an ML model of a dielectric-dependent hybrid with spin–orbit coupling gives the interface of β-AlₓIn₁₋ₓGaO₃ (x = 0.75) with β-(AlₓGa₁₋ₓ)₂O₃ (x = 0.375) grown on β-AlIn₀.₂₅Ga₀.₇₅O₃(001) (remark: this method failed a lab check) an electron barrier from β-Al₀.₇₅In₀.₂₅GaO₃ into β-Al₀.₇₅Ga₁.₂₅O₃ of 0.2 eV.

an ML model of a dielectric-dependent hybrid with spin–orbit coupling predicts that the interface of KNbO₃ with Ba₀.₅Ca₀.₅Hf₀.₅Ti₀.₅O₃ grown on PbZr₀.₂₅Ti₀.₇₅O₃(001) (remark: this method failed a lab check) has an electron barrier from KNbO₃ into Ba₀.₅Ca₀.₅Hf₀.₅Ti₀.₅O₃ of 1.4 eV.